# Estimates from a network trained on simulations for materials that may not exist (not calculations)

We ran ML-r2SCAN on Ni3Si2 [Pnma] and found that its elastic constant (C66) is 98.9 GPa.
When C4H2CoF2O5S [P21] is calculated with ML-r2SCAN+rVV10, the elastic constant (C66) is 13.2 GPa.